- sodium ruthenium oxide NaRuO3 (space group Pnma), at 300 K: ML-r2SCAN+U median free path (heat carriers) 19.1 nm
- Ag3NbS2Se2 (space group Cmm2), at 300 K: ML-r2SCAN+rVV10 median free path (heat carriers) 57 nm
- Mg6IrO12 (space group R-3), at 300 K: ML-DFT-r2SCAN median free path (heat carriers) 29.3 nm
- beryllium scandium indium sulfide BeScInS4 (space group Imma), at 300 K: ML-DFT-r2SCAN median free path (heat carriers) 97 nm
- lithium palladium rhodium oxide LiPdRhO4 (space group Imma), at 300 K: ML-DFT-r2SCAN median free path (heat carriers) 120 nm
- strontium tin tungsten oxide SrSnWO6 (space group P-31c), at 300 K: ML-DFT-r2SCAN median free path (heat carriers) 24.7 nm
- BaCCuF2S3 (space group P63/m), at 300 K: ML-DFT-r2SCAN median free path (heat carriers) 12.9 nm
- ordered BaTe0.5Se0.5 (space group R-3m), at 300 K: ML-r2SCAN+rVV10 median free path (heat carriers) 25.1 nm
- HgMgS2 (space group I-42d), at 300 K: ML-DFT-r2SCAN median free path (heat carriers) 15.0 nm
- C14H17N3O5 (space group P-1), at 300 K: ML-DFT-r2SCAN median free path (heat carriers) 10.2 nm
- AsEuKNaO5 (space group P4/nmm), at 300 K: ML-DFT-r2SCAN median free path (heat carriers) 20.9 nm
- LaVS4 (space group I41/a), at 300 K: ML-DFT-r2SCAN median free path (heat carriers) 21.3 nm
- palladium thallium aluminum selenide Pd2TlAlSe4 (space group Pnma), at 300 K: ML-r2SCAN+rVV10 median free path (heat carriers) 4.4 nm
- scandium vanadium oxide Sc3VO6 (space group R-3), at 300 K: ML-r2SCAN+rVV10 median free path (heat carriers) 36.2 nm
- AgLa2RhSb2Se9 (space group P-1), at 300 K: ML-r2SCAN+rVV10 median free path (heat carriers) 11.7 nm
- HMnO4Rb2 (space group P21/m), at 300 K: ML-r2SCAN+U median free path (heat carriers) 6.2 nm